Estimates from a network trained on simulations (not first-principles results):

orthorhombic Ge2OS (space group Pmc21) by ML-r²SCAN+rVV10 → vibrational free energy F_vib at T = 298 K -2 meV atom⁻¹
hexagonal magnesium molybdate (MgMoO4) (space group P63/mmc) by ML-HSE06 → below-gap reflectance 0.070
tetragonal GeRh2Sc (space group I4/mmm) by ML-r2SCAN (remark: probably metallic, and in good metals electrons carry most of the heat) → glass limit of κ_lat 1.04 W/m-K
rhombohedral As3Mn2O4Se4 (space group R3m) by ML-r²SCAN+rVV10 → E(lowest non-FM order) − E(FM) -35 meV per magnetic atom
CsIr(AsO4)2 (space group C2/m) by ML-r²SCAN shifted to the HSE06 gap → optical absorption edge at 1 μm⁻¹ (direct transitions only) 1.69 eV
tetragonal Pt3Ru2Zn (space group P4/mmm) by ML-r2SCAN → shear sound velocity 2.75 km s⁻¹
B6As(10-11) with an AlSb(100) overlayer by ML-r²SCAN+rVV10 with HSE06 band edges → conduction-band offset (AlSb minus B6As) -0.55 eV
hexagonal AsLa2PPd2 (space group P-6m2) by ML-r2SCAN → density of states at the Fermi energy 0.170 per eV per atom
rhombohedral Al3CuHo2 (space group R-3m) by ML-r2SCAN (remark: 4f moments left out) → spin polarization P of the electric current -2 %
Ba2CoTeO6 (space group C2/m) by ML-r²SCAN+U → vibrational free energy F_vib at T = 50 K 56.1 meV atom⁻¹
orthorhombic Ag5Ca6Cu (space group Cmmm) by ML-r2SCAN → ε″ (interband, 0.5 eV) 7.5
hexagonal C2GaMo4Sb (space group P-6m2) by ML-r2SCAN → ε′(633 nm) -4.2
triclinic B2O14Sn4Zn3 (space group P-1) by ML-r²SCAN+U+rVV10 → net magnetic moment μ 0.000 μB per atom
Na2Pu2Ag2Se3S3 (space group C2/m) by ML-r²SCAN shifted to the HSE06 gap → optical absorption edge at 1 μm⁻¹ (direct transitions only) 0.91 eV
monoclinic NiO6SeSr2 (space group P21/c), T/K = 300 by ML-r²SCAN+U → κ_L at 100 nm grain size 2.22 W/m-K
rhombohedral BiScTeY (space group R3m) by ML-r²SCAN+rVV10 → longitudinal acoustic velocity 3.99 km s⁻¹